compound, theory, remark, predicted band gap energy by the Tauc method [eV]
amorphous Al46Ti39Zr11Zn4 oxynitride with 26% N, ML-r2SCAN with HSE06's shift, a learned potential made the glass; this method failed a lab check, 3.53